Estimates from a network trained on simulations for real and hypothetical materials

Ag2HfTe3 (Cmce) by ML-r2SCAN → electronic permittivity 12.2
BaSr3V4O14 (Cmce) by ML-r2SCAN and HSE06 → electronic permittivity 3.28
Hf5Zr5O14 (Pm) by ML-HSE06 → electronic permittivity 8.2
AgIn2Cl7 (C2/m) by ML-r2SCAN → electronic permittivity by r2SCAN 3.24
Bi2TiTeO8 (P-1) by ML-r2SCAN → electronic permittivity 5.49
EuCu2GeS4 (I-42m) by ML-r2SCAN → electronic permittivity by r2SCAN 7.87
Ca6Sb2PAs (Fm-3m) by ML-HSE06 → electronic permittivity 8.2
Y5V2I12 (P21/m) by ML-r2SCAN and HSE06 → electronic permittivity 5.52
Cu2Mg28GaAlO32 (Cmmm) by ML-r2SCAN → electronic permittivity by r2SCAN 3.31
Na2NpO3 (C2/m) by ML-r2SCAN → electronic permittivity by r2SCAN 3.75
B4N (Cm) by ML-r2SCAN → electronic permittivity by r2SCAN 6.21
AgAlCr4Se8 (F-43m) by ML-HSEsol → electronic permittivity 9.2
As2SeS2 (R-3m) by ML-HSE06 → electronic permittivity 20.9
Sr2MgAlN3 (P212121) by ML-r2SCAN → electronic permittivity by r2SCAN 5.29
PdTiNbO6 (P42nm) by ML-r2SCAN+U and HSE06 → electronic permittivity 7.58
YCoCl6 (P-1) by ML-HSE06 → electronic permittivity 3.44